Values estimated by a neural network (not calculations):

When Si₂O₃(CrO₄) (space group Pmn2₁) is calculated with ML-r2SCAN with spin–orbit coupling, the magnitude of the valence-band spin splitting is 0.02 meV.